Estimates for ideal, clean interfaces

Compound, Method, Remark, Result
Fm-3m LaMg3(100) on F-43m SiGe(110), estimated r2SCAN+rVV10, this method failed a lab check: work of separation, interface separation energy 2.27 J m-2
film of hexagonal cobalt(0001) on BaMg2P2(0001), estimated r2SCAN+rVV10, this method failed a lab check: work of separation, interface separation energy 1.74 J m-2
film of Hf3Ge2(110) on scandium monoselenide (100), estimated r2SCAN+rVV10, -, interface separation energy 1.74 J m-2
Zr(0001) on HfO2(100) (polar orthorhombic hafnia structure), estimated r2SCAN+rVV10, this method failed a lab check: a work of adhesion's change between two substrates, work of interfacial separation per unit area 2.49 J m-2
film of ruthenium aluminide (110) on palladium diarsenide (100), estimated r2SCAN+rVV10, -, interface separation energy 2.64 J m-2
film of zinc(0001) on orthorhombic barium titanate (010), estimated r2SCAN+rVV10, this method failed a lab check: work of separation, interface separation energy 0.68 J m-2
film of Ni3Sn4(001) on chromium aluminum carbide (0001), estimated r2SCAN+rVV10, -, interface separation energy 3.64 J m-2
film of YZn(100) on dysprosium(10-10), estimated r2SCAN+rVV10, -, interface separation energy 2.39 J m-2
film of AlInAs2(001) [zincblende (100)] on Te2SO7(010), estimated r2SCAN+rVV10, -, interface separation energy 0.29 J m-2
P-3m1 Co2AlSi2(0001) on Pm-3n V3Ge(100), estimated r2SCAN+rVV10, -, interface separation energy 3.86 J m-2
film of zinc chloride (110) on titanium cobalt antimonide (110), estimated r2SCAN+rVV10, -, interface separation energy 0.99 J m-2
film of niobium diselenide (0001) on LiC(112), estimated r2SCAN+rVV10, this method failed a lab check: work of separation, interface separation energy 0.4 J m-2